# Values estimated by a neural network for known or invented materials (not calculations)

Cr2 Nb1 in P6₃/mmc / ML-r2SCAN / plasma frequency: 3.18 eV
P1 S1 Ti2 in P6₃/mmc / ML-r2SCAN / plasma energy in r2SCAN: 3.80 eV